Machine-learning estimates, not calculations

monoclinic ZrO2 (space group P21/c), Zn on Zr's site next to interstitial K; ML-HSE06; E_bind (positive means attraction) for Fermi energy at the conduction band edge 1.06 eV
4H-SiC (space group P63mc), Ca on C's site next to Ge on Si's site; surrogate HSE06; E_bind (positive means attraction) for neutral defects 0.38 eV
rhombohedral AlLaO3, C–vacancy complex (C_O–V_La); estimated HSE06; E_bind (positive means attraction) for (C_O–V_La)[4-] from C_O[-] + V_La[3-] -0.45 eV
monoclinic Ga2O3, Y–Mn complex (Y_Ga–Mn_i); surrogate HSE06; E_bind (positive means attraction) for (Y_Ga–Mn_i)[2+] from Y_Ga[0] + Mn_i[2+] -0.01 eV
ordered Hf0.5Zr0.5O2 (space group #7), Lu–vacancy complex (Lu_Zr–V_Hf), an ordered alloy; ML-HSE06; E_bind (positive means attraction) for (Lu_Zr–V_Hf)[5-] from Lu_Zr[-] + V_Hf[4-] -0.44 eV
CaF2 (space group #225), Si–Zr complex (Si_Ca–Zr_Ca); surrogate HSE06; E_bind (positive means attraction) for (Si_Ca–Zr_Ca)[4+] from Si_Ca[2+] + Zr_Ca[2+] -0.59 eV
Cu2O (space group Pn-3m), F on O's site next to interstitial Na; surrogate HSE06; E_bind (positive means attraction) for neutral defects 1.8 eV
cassiterite (O2Sn), B–Nb complex (B_Sn–Nb_Sn); ML-estimated HSE06; E_bind (positive means attraction) for Fermi energy at mid-gap 0.72 eV